Values estimated by a neural network for possibly hypothetical materials:

Formula  Space group  Theory  Remark  Result
SrSbF6  C2/m  ML-DFT-r2SCAN  -  me* 3.1 mₑ
a-C93Ta7  -  ML-DFT-r2SCAN  a learned potential made the glass  mass per unit volume 5.65 g/cm3